Machine-learning estimates, not calculations

Calculations on aluminum at a gallium site paired with a Mo_In substitution in CuAu-I ordered InGaAs2 [P-4m2] (an ordered alloy) with ML-predicted HSE06 yield a binding energy at E_F = the valence band's top of -0.01 eV.

With estimated HSE06, we obtain for Sn on interstitial sites with charge +2 in θ-Al2O3 a migration barrier of 1.14 eV.

Calculations on La migration by the vacancy mechanism in ZnS [F-43m] (zinc-blende, on Zn's site, paired with a vacancy of Zn, charge -1) with ML-r2SCAN yield a migration energy of 1.88 eV.

Calculations on the C interstitial directly beside one Ca atom in place of a host Ga atom in β-Ga2O3 [C2/m] with estimated HSE06 (remark: shallow levels aren't counted) yield a transition level below conduction band (+2/+1) of 3.86 eV.

With estimated HSE06, we obtain for the P_C-Ni_i pair in 4H-SiC (remark: shallow levels aren't counted) a transition level above valence band (+1/0) of 2.46 eV.

With ML-predicted HSE06, we obtain for Sc on Hf's site next to a vacancy of Zr in HfZrO4 [Pc] (an ordered alloy) a complex binding energy for total charge 0 of 0.74 eV.

With estimated r2SCAN, we obtain for Cr in interstitial configuration [0] in Si2N2O (orthorhombic) a migration barrier of 0.45 eV.

With surrogate HSE06, we obtain for interstitial Nb atoms, q = +3 in BeO [P63mc] (wurtzite) a diffusion barrier of 2.2 eV.

Calculations on S on O's site next to S on O's site in c-In2O3 with surrogate HSE06 yield a charge-conserving binding energy for S_O(0) + S_O(+2) → S_O–S_O(+2) of 1.04 eV.

With ML-HSE06, we obtain for a nearest-neighbor pair of a Fe_i interstitial and a Na_Zr substitution in monoclinic ZrO2 (remark: shallow levels aren't counted) a transition level for -1/-2 relative to the VBM of 3.08 eV.

Calculations on an empty Zn lattice site with In substituting for Zn as its nearest neighbour in zinc-blende ZnSe with ML-estimated HSE06 yield a binding energy of the -1 complex of 0.85 eV.

With ML-r2SCAN, we obtain for the +2 state of Fe(i) in Ge [Fd-3m] (diamond-cubic) an energy barrier for diffusion (excluding formation) of 0.4 eV.

With ML-r2SCAN, we obtain for substitutional Ta on the Y sublattice diffusing with a Y vacancy in charge state -1 in YOF [R-3m] (rhombohedral) an activation energy for migration of 3.51 eV.

Calculations on substitutional Ca on the Al site adjacent to a single Al vacancy in zinc-blende AlAs with ML-HSE06 (remark: shallow levels aren't counted) yield a ε(+1/0) − E_V of 0.27 eV.

Calculations on Sb atom at an interstitial site in charge state -1 in LiTaO3 [R3c] (rhombohedral) with surrogate HSE06 yield a hopping barrier for long-range diffusion of 0.77 eV.

Calculations on the Ni_i-O_i complex in silicon with ML-HSE06 yield a binding energy when E_F lies at the valence band's top of 0.36 eV.

Calculations on a copper interstitial beside interstitial beryllium in α-quartz SiO2 with estimated HSE06 yield a fixed-charge binding energy (q = +3) of -1.59 eV.

Calculations on an interstitial Na atom with Se occupying one S site as its nearest neighbour in 2H-WS2 [P63/mmc] with surrogate HSE06 yield an energy gain upon Se_S(0) + Na_i(+1) → Se_S–Na_i(+1) of -0.08 eV.

With estimated HSE06, we obtain for C replacing an As atom paired with Cl at an As site in zinc-blende BAs a neutral binding energy of 2.06 eV.

With ML-estimated HSE06, we obtain for interstitial H next to interstitial Ni in zinc-blende GaSb a charge-neutral pair binding energy of 0.31 eV.

Calculations on C_int(+2) in rutile GeO2 with ML-estimated HSE06 yield a migration barrier of 1.57 eV.

With surrogate HSE06, we obtain for the Cl_i defect and the C-on-Al substitution on neighbouring sites in wurtzite AlN a binding energy (positive if they attract) (C_Al(+1) + Cl_i(0) → C_Al–Cl_i(+1)) of 2.07 eV.

With ML-predicted HSE06, we obtain for a nearest-neighbor pair of a Sn_Ga substitution and substitutional sodium on the gallium sublattice in crystalline InGaZnO4, with Ga and Zn ordered in rows (remark: shallow levels aren't counted) a +1/0 thermodynamic level (from VBM) of 0.45 eV.

With ML-HSE06, we obtain for the S_As-Ta_Ga complex in ZB GaAs an equilibrium binding energy at the valence band's top of -0.86 eV.

Calculations on Nb at a site normally held by La as a nearest neighbour of Ti occupying one La site in A-type La2O3 with ML-estimated HSE06 (remark: shallow levels aren't counted) yield a (+1/0) level measured from the valence band maximum of 3.93 eV.

Calculations on vacancy-assisted Re on In sites (with V_In) in charge state +1 in zinc-blende InP with ML-predicted HSE06 yield an activation energy for migration of 2.34 eV.

With surrogate r2SCAN, we obtain for Br_i [-1] in SnO2 [P42/mnm] (rutile) a migration barrier of 0.34 eV.

With ML-estimated HSE06, we obtain for Be substituting for Ti with a single Cl interstitial as its nearest neighbour in anatase TiO2 [I41/amd] (remark: shallow levels aren't counted) a -2/-3 thermodynamic level (from VBM) of 3.58 eV.

Calculations on vacancy-mediated As_O (V_O partner), q = -1 in MgO (rock-salt) with ML-predicted HSE06 yield a long-range migration barrier of 4.74 eV.

Calculations on substitutional P on the C site with an extra N atom between lattice sites as its nearest neighbour in cubic diamond (C) with ML-estimated HSE06 yield a binding energy, neutral complex from neutral partners of 3.33 eV.

Calculations on a nearest-neighbor pair of a vacant B site and a Lu atom occupying a B site in hexagonal BN with ML-estimated HSE06 (remark: shallow levels aren't counted) yield a 0/-1 transition level relative to the CBM (downward) of 3 eV.

Calculations on Cl on Te's site next to interstitial O in ZnTe [F-43m] with ML-HSE06 yield an energy lowering upon pairing, Cl_Te(-1) + O_i(0) → Cl_Te–O_i(-1) of 0.59 eV.